Machine-learning estimates for known or invented materials (not first-principles results)

Calculations on Mg2Ru2O7 [Ima2] with ML-r2SCAN, with HSE06's ε∞ yield a static dielectric constant ε0 of 39.7.